crystal & space group & case & functional & remark & result \\
\hline
ZrNI & P4/nmm & Zr vacancy, in the growth that favours it most & ML-r²SCAN+rVV10 with HSE06 band edges & further charges may be stable & E$_{form}$ (E$_{F}$ at midgap) 5.16 eV \\
C$_{34}$H$_{20}$F$_{4}$O$_{2}$ & P$\bar{1}$ & Vac$_{\mathrm{O}}$ (q = 0), O-rich & ML-r²SCAN+rVV10 & - & defect formation energy 3.50 eV \\
RhTe/Si (111) interface, with segregated Se & - & - & ML-r²SCAN with HSE06 band edges & this method failed a lab check & Φ$_{Bn}$ 0.39 eV \\
Tl (0001)–CaF$_{2}$ (111) (fluorite structure) interface & - & - & ML-r²SCAN+rVV10 with HSE06 band edges & - & Φ$_{Bn}$ 3.21 eV \\
Ca2Hf2N3 & C2/m & (001) surface & ML-BEEF-vdW, on RPBE's structures & - & adsorption energy ΔE_H calculated with the BEEF-vdW functional -1.12 eV \\
monoclinic UAu2Rb2Te4 & No. 12 & (31-2)-oriented surface & ML-PBEsol & - & specific surface energy 0.28 J/m² \\
C$_{17}$H$_{16}$N$_{2}$S & P$\bar{1}$ & - & ML-r²SCAN+rVV10 & - & effective mass of holes 8.9 mₑ \\
C$_{13}$H$_{9}$AlBCl$_{6}$N & P$\bar{1}$ & - & ML-r²SCAN+rVV10 & - & ΔE$_{f}$ -0.36 eV per atom \\